Approximate values from a learned model for possibly hypothetical materials (not simulated directly):

With ML-DFT-r2SCAN, we obtain for crystalline CrNb on amorphous ZrO2 with 7 O/nm² between them (remark: a learned potential made the glass; this method failed a lab check) an effective workfunction Φ_eff of 4.02 eV.
Calculations on the FeSi/a-Al₂O₃ interface with ML-DFT-r2SCAN (remark: a learned potential made the glass; this method failed a lab check) yield an effective workfunction Φ_eff of 4.22 eV.
With ML-DFT-r2SCAN, we obtain for the Tc₃Cu/a-ZrO₂ interface (remark: a learned potential made the glass; this method failed a lab check) an effective workfunction Φ_eff of 4.20 eV.
Calculations on the MoFe/a-Al₂O₃ interface with ML-DFT-r2SCAN (remark: a learned potential made the glass; this method failed a lab check) yield an effective workfunction Φ_eff of 4.10 eV.
Calculations on the MgPb/a-Al₂O₃ interface with ML-DFT-r2SCAN (remark: a learned potential made the glass; this method failed a lab check) yield an effective workfunction Φ_eff of 3.48 eV.
Calculations on the MoNb/a-SiO₂ interface with ML-DFT-r2SCAN (remark: a learned potential made the glass; this method failed a lab check) yield an effective workfunction Φ_eff of 3.93 eV.
Calculations on crystalline Al3Ga on amorphous HfSiO4 with 7 O/nm² between them with ML-DFT-r2SCAN (remark: a learned potential made the glass; this method failed a lab check) yield an effective workfunction Φ_eff of 3.86 eV.
With ML-DFT-r2SCAN, we obtain for the Ta₃Sc/a-SiO₂ interface (remark: a learned potential made the glass; this method failed a lab check) an effective workfunction Φ_eff of 3.57 eV.
With ML-DFT-r2SCAN, we obtain for the VCd/a-HfO₂ interface (remark: a learned potential made the glass; this method failed a lab check) an effective workfunction Φ_eff of 3.72 eV.
Calculations on BaTi on amorphous ZrO2 with ML-DFT-r2SCAN (remark: a learned potential made the glass; this method failed a lab check) yield an effective workfunction Φ_eff of 3.55 eV.
Calculations on the Be₃Ti/a-HfO₂ interface with ML-DFT-r2SCAN (remark: a learned potential made the glass; this method failed a lab check) yield an effective workfunction Φ_eff of 3.62 eV.
Calculations on the crystalline Ir₃Zr/a-HfSiO₄ interface, with 2 O/nm² at the interface with ML-DFT-r2SCAN (remark: a learned potential made the glass; this method failed a lab check) yield an effective workfunction Φ_eff of 4.85 eV.